Estimated by a model fitted to DFT

With estimated r2SCAN+rVV10, we obtain for Fd-3m ZrMo2(110) on top of Pmn2_1 Te2SO7(010) (remark: this method failed a lab check: work of separation) a W_sep of 1.49 J/m2.

Calculations on Pnnm RuAs2(001) on P63mc AlN(0001)A with estimated r2SCAN+rVV10 yield a W_sep of 2.44 J/m2.

With estimated r2SCAN+rVV10, we obtain for I4/mcm Hf2Ge(101) on P6/mmm YSi2(10-10) a W_sep of 2.95 J/m2.

Calculations on P4_12_12 Ti5Si4(100) on top of P2_13 PdGa(111) with estimated r2SCAN+rVV10 yield a W_sep of 3.82 J/m2.

Calculations on Pnma Ni2Ge(100) on top of Fm-3m Ir(110) with estimated r2SCAN+rVV10 yield a W_sep of 4.65 J/m2.

Calculations on Cmce Ba2PdF6(100) on Fm-3m LiF(100) with estimated r2SCAN+rVV10 yield a W_sep of 0.29 J/m2.

With estimated r2SCAN+rVV10, we obtain for I4_1/amd YSi2(001) on top of I-4 Zr3Te(110) a W_sep of 3.71 J/m2.

With estimated r2SCAN+rVV10, we obtain for Pm-3m PdCu3(110) on top of P-6m2 ZrTe(10-10) a W_sep of 1.67 J/m2.

Calculations on Pa-3 CuS2(110) on top of Fm-3m Co2MnSi(110) with estimated r2SCAN+rVV10 yield a W_sep of 2.48 J/m2.

Calculations on Pm-3n Mo3Ge(100) on P-3m1 Sm2O2S(0001) with estimated r2SCAN+rVV10 (remark: this method failed a lab check: work of separation) yield a W_sep of 1.79 J/m2.

With estimated r2SCAN+rVV10, we obtain for Fm-3m LaTe(100) on Fm-3m PbSe(100) (remark: this method failed a lab check: work of separation) a W_sep of 1.2 J/m2.

Calculations on the CoAl(110)–ZnWO4(010) interface with estimated r2SCAN+rVV10 (remark: this method failed a lab check: a work of adhesion's change between two substrates) yield a W_sep of 1.25 J/m2.

With estimated r2SCAN+rVV10, we obtain for P6/mmm ScB2(10-11) on top of Pm-3m TmMg(110) a W_sep of 2.75 J/m2.

Calculations on P6_3/mmc Ti3Al(0001) on top of Pm-3m PrB6(111) with estimated r2SCAN+rVV10 yield a W_sep of 3.89 J/m2.

Calculations on Pm-3m FeCo(110) on top of P4_2/mnm MnF2(110) with estimated r2SCAN+rVV10 (remark: this method failed a lab check: work of separation) yield a W_sep of 0.87 J/m2.

Calculations on P2_1/m Ir4Si5(001) on top of P6/mmm YSi2(11-20) with estimated r2SCAN+rVV10 yield a W_sep of 2.35 J/m2.

Calculations on Pm-3m CoAl(110) on top of Pbam Bi2Al4O9(100) with estimated r2SCAN+rVV10 (remark: this method failed a lab check: work of separation) yield a W_sep of 0.44 J/m2.

Calculations on I-42d ZnSnSb2(110) on top of P-31m SrSb2O6(10-11) with estimated r2SCAN+rVV10 yield a W_sep of 0.83 J/m2.

With estimated r2SCAN+rVV10, we obtain for Fm-3m Ir2P(110) on top of Cmmm BiTi8O7(010) a W_sep of 2.82 J/m2.

With estimated r2SCAN+rVV10, we obtain for P-3m1 SnS2(0001) on R-3m YOF(0001) a W_sep of 0.41 J/m2.

Calculations on Fm-3m HoAs(100) on top of I4/mcm Hf2Si(101) with estimated r2SCAN+rVV10 yield a W_sep of 1.99 J/m2.

With estimated r2SCAN+rVV10, we obtain for Fm-3m MgO(100) on P4/nmm PbClF(001) a W_sep of 0.36 J/m2.

With estimated r2SCAN+rVV10, we obtain for P6/mmm YSi2(11-20) on top of Pnma NiGe(001) a W_sep of 1.8 J/m2.

Calculations on P6/mmm SrPd5(10-10) on P212121 BeO2H2(101) with estimated r2SCAN+rVV10 (remark: this method failed a lab check: work of separation) yield a W_sep of 0.63 J/m2.